Estimates, from a fitted model

Columns: ML-estimated formation enthalpy [eV per atom]; ML-estimated Debye temperature θ_D [K]
Mn7GeO12: -2.0, 527
BeH4S2Cl2: -0.70, 226
YNi2Sn: -0.56, 290
cubic HfAl0.99Zn2.01 (Pm-3m, #221): -0.40, 373
Cs2Se (Pnma): -1.3, 113
AlSbF6: -3.0, 305
CoAlSiO4F: -2.9, 669
PdMn2: -0.28, 338
Sr2MgN2: -0.76, 353
Ta2Te9: -0.26, 160
Ag2FeGeTe4: -0.11, 163
CeNCl: -2.2, 312
Y3N5O12: -1.6, 360
Ba2H4PdSe5: -0.9, 163
monoclinic Sr3MoSe6 (P21/c, #14): -1.5, 199
ZnNi2MoO6: -1.7, 449